Estimated by a model fitted to DFT

| Compound | Functional | Remark | Work of separation [J/m²] |
|---|---|---|---|
| Cu (001)/MnP-structured NiSi (111) interface | ML-predicted r²SCAN+rVV10 | this method has passed no lab check, and failed one on pairs that react | 3.09 |
| ThP (100)/tetragonal GeO2 (100) | ML-predicted r²SCAN+rVV10 | this method failed a lab check: work of separation | 1.84 |